Values estimated by a neural network for materials that may not exist:

## La(111) bonded to MgF₂(100)
ML-r2SCAN+rVV10 with HSE06 band edges results
electron barrier: 1.72 eV

## I41/amd LuVO4(110) on R3m BaTiO3(11-20)
ML-r2SCAN+rVV10 with HSE06 band edges results
valence offset (film less substrate): -0.82 eV

## yttrium magnesium cobalt oxide YMg₃₀CoO₃₂ (P4/mmm, tetragonal)
ML-r2SCAN+U results
bulk modulus: 165 GPa

## NaCaIn3As4 (P21/c)
ML-r2SCAN results
hole mass: 0.47 m_e

## lanthanum hafnium tungsten nitride La₄Hf₁₂W₃N₂₃ (P4/mmm, tetragonal)
ML-r2SCAN+rVV10 results
shear modulus: 130 GPa

## Rb2BeS2 (Ibam), neutral S vacancy, S-rich
ML-r2SCAN results
formation energy: 4.83 eV

## (111̄)-oriented Pt₈GeSi₂ surface (C2/m, monoclinic)
ML-r2SCAN+rVV10 results
work function: 5.15 eV

## osmium aluminum silicide OsAl₃Si₄ (I4/mmm, tetragonal)
ML-r2SCAN results
estimated band gap: 0.00 eV

## magnesium palladium hafnium telluride MgPdHfTe₃ (P2₁/m, monoclinic)
ML-HSE06 results
estimated band gap: 0.00 eV

## rubidium thallium scandium sulfide Rb₃TlSc₂S₆ (C2/m, monoclinic)
ML-HSE06 results
estimated band gap: 1.89 eV

## neodymium iridium silicide NdIrSi (P2₁3, cubic)
ML-r2SCAN results
shear modulus: 22.5 GPa

## CdTlLuCa₂SeO₅ (P4̄m2, tetragonal), As_Se, growth conditions giving the lowest defect formation energy
ML-r2SCAN with HSE06 band edges results
remark: further charges may be stable
formation energy with Fermi level in mid gap: 2.24 eV

## Ni₀.₇₇C₀.₀₆N₀.₀₅H₀.₁₂ glass (2.206 g/cm3)
ML-r2SCAN+rVV10 results
remark: a learned potential made the glass
Young's modulus: 139 GPa

## amorphous Hf64Fe36 oxide
ML-r2SCAN with HSE06's shift results
remark: a learned potential made the glass; this method failed a lab check
estimated Tauc gap: 4.27 eV

## P4/nmm NaMgAs(001) covered by F4̄3m GaAs(110)
ML-r2SCAN+rVV10 with HSE06 band edges results
valence offset (film less substrate): -0.94 eV

## Pd7B3 (P63mc)
ML-r2SCAN results
plasma frequency: 3.49 eV

## Ag2SnTe2S (Cc)
ML-r2SCAN+rVV10 results
mean linear thermal expansion at 300 K: 6.7 ppm/K

## ordered Ge₀.₅Si₀.₅As₀.₅P₀.₅ (P3m1, trigonal), at T = 300 K
ML-r2SCAN+rVV10 results
isotopically pure lattice thermal conductivity: 47 W/(m K)

## K2CuP (Cmcm), (113) surface
ML-r2SCAN results
ionization potential: 2.02 eV

## (100)-oriented ordered Al₀.₅Ga₀.₅Zn₂CuS₄ surface (P1̄, triclinic)
ML-RPBE results
adsorption energy of H by RPBE: 0.62 eV

## Si₀.₂₄Sb₀.₀₆Te₀.₇ glass
an ML model of a learned potential results
density: 4.66 g/cm³

## BaSeO4 (P21/c)
ML-r2SCAN results
bulk modulus: 51.4 GPa

## ZrMnP₂O₈ (P2₁/m, monoclinic)
ML-r2SCAN+U results
formation energy: -2.83 eV per atom

## beta-Th, Ge at infinite dilution
ML-r2SCAN results
heat of solution from its element: -1.01 eV

## calcium iridium platinum nitride Ca₂IrPtN (P4/mmm, tetragonal)
ML-r2SCAN, quasi-harmonic to first order results
mean linear thermal expansion at 300 K by r2SCAN: 10.9 10⁻⁶/K

## AgNO₃ (R3c, rhombohedral), Ba_Ag
ML-r2SCAN with HSE06 band edges results
remark: further charges may be stable
transition level above valence band (+1/0): 2.92 eV

## junction between KTaₓNb₁₋ₓO₃ (x = 0.75) and NaTaO₃, coherently strained to (001)-oriented AgTaO₃
an ML model of a dielectric-dependent hybrid+SOC results
remark: this method failed a lab check
hole barrier from the first layer into the second: 0.14 eV

## lanthanum magnesium zirconium silicide La₂MgZrSi₄ (Cmmm, orthorhombic), (131) facet
ML-r2SCAN results
work function: 3.60 eV

## LaGa0.5Sc0.5O3/LaGa0.75Sc0.25O3 on KTaO3(001)
an ML model of a dielectric-dependent hybrid+SOC results
remark: this method failed a lab check
electron barrier from the first layer into the second: -0.18 eV

## Sr2CuPAs (Cmc21)
ML-r2SCAN+rVV10 results
formation energy: -0.98 eV per atom

## ordered Sr₀.₅Ca₀.₅ZnSnF₆ (P312, trigonal)
ML-r2SCAN+U results
remark: without LO-TO splitting
highest zone-center phonon frequency: 446 cm⁻¹

## bilayer Nb2NiSe6
ML-r2SCAN+rVV10 results
remark: this method failed a lab check
work of separation: 0.347 J/m²